ML estimates (not simulated directly)

hexagonal Mo$_2$Ag$_2$C in #194, neutral silver monovacancy (VAg), at the Ag-rich extreme | ML-DFT-r2SCAN | formation energy: 0.80 eV
tetragonal Ba$_4$Ga$_2$Te$_2$Se$_5$ in #127, neutral tellurium monovacancy (VTe), at the Te-rich extreme | ML-r²SCAN+rVV10 | formation energy: 2.39 eV
Ru5P3 in Pbam, neutral Ru vacancy, Ru-rich | ML-DFT-r2SCAN | formation energy: 0.60 eV
cubic YIr in #221, neutral yttrium monovacancy (VY), at the Y-rich extreme | ML-DFT-r2SCAN | formation energy: 3.97 eV
cubic ordered In$_{0.75}$Al$_{0.25}$Te in #215, neutral tellurium monovacancy (VTe), at the Te-rich extreme | ML-r²SCAN+rVV10 | formation energy: 2.09 eV
tetragonal Cs$_2$ZnTe$_2$ in #115, neutral tellurium monovacancy (VTe), at the Te-rich extreme | ML-DFT-r2SCAN | formation energy: 3.06 eV
tetragonal FePd$_4$PtP in #123, neutral palladium monovacancy (VPd), at the Pd-rich extreme | ML-DFT-r2SCAN | formation energy: 1.41 eV
cubic TiTa$_3$C$_4$ in #221, neutral titanium monovacancy (VTi), at the Ti-rich extreme | ML-DFT-r2SCAN | formation energy: 5.08 eV
tetragonal Mg$_2$Al$_4$Fe$_3$Ni$_{14}$Pt in #123, neutral platinum monovacancy (VPt), at the Pt-rich extreme | ML-DFT-r2SCAN | formation energy: 2.05 eV
orthorhombic ScZr$_3$N$_2$ in #38, neutral nitrogen monovacancy (VN), at the N-rich extreme | ML-DFT-PBEsol | formation energy: 4.16 eV
rhombohedral KBa$_3$Am$_6$Si$_{19}$ in #146, neutral silicon monovacancy (VSi), at the Si-rich extreme | ML-DFT-r2SCAN | formation energy: 0.55 eV
rhombohedral PdTl$_2$As in #160, neutral palladium monovacancy (VPd), at the Pd-rich extreme | ML-DFT-r2SCAN | formation energy: 1.01 eV